Surrogate-model predictions

orthorhombic Bi$_{2}$O$_{2}$S(110) with a face-centered cubic Au(111) overlayer / surrogate r2SCAN+rVV10 (remark: this method failed a lab check: work of separation) / interface separation energy 0.66 J/m^2
tetragonal BiOCl(001) with a monoclinic ZnAs$_{2}$(100) overlayer / surrogate r2SCAN+rVV10 / interface separation energy 0.34 J/m^2
Mn5Si3-type Ti$_{5}$Si$_{3}$(10-10) with a cubic FeNi$_{3}$(100) overlayer / surrogate r2SCAN+rVV10 / interface separation energy 5.35 J/m^2
Sr(001) on a ZnGa$_{2}$O$_{4}$(001) substrate / surrogate r2SCAN+rVV10 (remark: this method failed a lab check: a work of adhesion's change between two substrates) / work of interfacial separation per unit area 1.69 J/m^2
orthorhombic Ca$_{2}$Si(001) with an orthorhombic Mo$_{2}$C(010) overlayer / surrogate r2SCAN+rVV10 (remark: this method failed a lab check: work of separation) / interface separation energy 2.46 J/m^2
γ-Ni(100) with a cubic LaB$_{6}$(111) overlayer / surrogate r2SCAN+rVV10 / interface separation energy 3.01 J/m^2
L12 ScRh$_{3}$(110) with a cubic YSe(100) overlayer / surrogate r2SCAN+rVV10 / interface separation energy 2.61 J/m^2
orthorhombic CaAg(111) with a tetragonal CuAl$_{2}$(101) overlayer / surrogate r2SCAN+rVV10 / interface separation energy 1.88 J/m^2
olivine-type BeAl$_{2}$O$_{4}$(100) with a hexagonal WC(10-10) overlayer / surrogate r2SCAN+rVV10 (remark: this method failed a lab check: work of separation) / interface separation energy 1.22 J/m^2
C2/m Ni3Sn4(001) on P4/nmm BiOI(001) / surrogate r2SCAN+rVV10 (remark: this method failed a lab check: work of separation) / interface separation energy 0.41 J/m^2
rhombohedral Al$_{2}$O$_{3}$(01-12) with a cubic LaZn(111) overlayer / surrogate r2SCAN+rVV10 (remark: this method failed a lab check: work of separation) / interface separation energy 1.32 J/m^2
tetragonal YB$_{4}$(100) with a face-centered cubic Pt(110) overlayer / surrogate r2SCAN+rVV10 / interface separation energy 4.56 J/m^2
hexagonal WC(10-11) with a cubic Cu$_{3}$Au(100) overlayer / surrogate r2SCAN+rVV10 / interface separation energy 3.7 J/m^2
hexagonal Ti$_{3}$Se$_{4}$(10-10) with a tetragonal TiH$_{2}$(101) overlayer / surrogate r2SCAN+rVV10 / interface separation energy 1.33 J/m^2
Ce(111) on a Ti-terminated Ti$_{5}$Si$_{3}$(0001) substrate / surrogate r2SCAN+rVV10 (remark: this method has passed no lab check, and failed one on pairs that react) / work of interfacial separation per unit area 2.65 J/m^2
trigonal Ag$_{2}$F(01-11) with a Mn5Si3-type Ti$_{5}$Si$_{3}$(10-10) overlayer / surrogate r2SCAN+rVV10 / interface separation energy 3.42 J/m^2
fcc Cu(111) with a monoclinic Ir$_{4}$Si$_{5}$(001) overlayer / surrogate r2SCAN+rVV10 / interface separation energy 3.12 J/m^2
Fm-3m Ni(100) on Cmcm YSi(010) / surrogate r2SCAN+rVV10 / interface separation energy 2.78 J/m^2
Co(0001) on a ReB$_{2}$(11−20) substrate / surrogate r2SCAN+rVV10 (remark: this method has passed no lab check, and failed one on pairs that react) / work of interfacial separation per unit area 4.61 J/m^2
hexagonal InGaO$_{3}$(0001) with an orthorhombic Zr$_{3}$AlN(001) overlayer / surrogate r2SCAN+rVV10 (remark: this method failed a lab check: work of separation) / interface separation energy 3.66 J/m^2
tetragonal TaRu(111) with a cubic RuAl(100) overlayer / surrogate r2SCAN+rVV10 / interface separation energy 6.41 J/m^2
B2 NdHg(110) with a trigonal Ni$_{2}$In$_{3}$(0001) overlayer / surrogate r2SCAN+rVV10 / interface separation energy 1.95 J/m^2
B1 MgO(100) with a tetragonal TiAl(001) overlayer / surrogate r2SCAN+rVV10 (remark: this method failed a lab check: work of separation) / interface separation energy 1.03 J/m^2
orthorhombic YCrO$_{3}$(100) with a pyrochlore Bi$_{2}$Ir$_{2}$O$_{7}$(110) overlayer / surrogate r2SCAN+rVV10 (remark: this method failed a lab check: work of separation) / interface separation energy 1.68 J/m^2
cubic ZnTe(100) with a tetragonal Ba$_{2}$SnO$_{4}$(001) overlayer / surrogate r2SCAN+rVV10 / interface separation energy 0.92 J/m^2
A15 W(110) with a B2 LiTl(110) overlayer / surrogate r2SCAN+rVV10 / interface separation energy 2.59 J/m^2
orthorhombic SiSe$_{2}$(110) with a hexagonal Zr(10-10) overlayer / surrogate r2SCAN+rVV10 (remark: this method failed a lab check: work of separation) / interface separation energy 2.6 J/m^2
tetragonal BaNb$_{4}$O$_{6}$(001) with a pyrite-type PdSb$_{2}$(100) overlayer / surrogate r2SCAN+rVV10 / interface separation energy 0.81 J/m^2
Rh(001) on a VSi$_{2}$(11−21) substrate / surrogate r2SCAN+rVV10 (remark: this method has passed no lab check, and failed one on pairs that react) / work of interfacial separation per unit area 5.14 J/m^2
P63/mmc Zn(10-10) on Pnma Ni2Si(101) / surrogate r2SCAN+rVV10 / interface separation energy 2.62 J/m^2
trigonal Sm$_{2}$O$_{2}$Se(01-11) with a tetragonal Sr$_{2}$TiO$_{4}$(001) overlayer / surrogate r2SCAN+rVV10 / interface separation energy 0.9 J/m^2
Pnma Ni2Si(100) on Pnma YF3(101) / surrogate r2SCAN+rVV10 (remark: this method failed a lab check: work of separation) / interface separation energy 0.61 J/m^2